Estimated by a model fitted to DFT

crystal; method; remark; work of separation (WoS) [J m⁻²]
LiB3O5 (100) with a Sc2S3 (001) overlayer; estimated r²SCAN+rVV10; -; 1.02
Ga4GeO8 (20-1) with a CuAl2 (101) overlayer; estimated r²SCAN+rVV10; this method failed a lab check: work of separation; 1.01
P63/mmc Hf3Al3C5(0001) on P6/mmm LaGa2(10-12); estimated r²SCAN+rVV10; -; 2.26
tetragonal GeO2 (110) with a CoGa (110) overlayer; estimated r²SCAN+rVV10; this method failed a lab check: work of separation; 1.13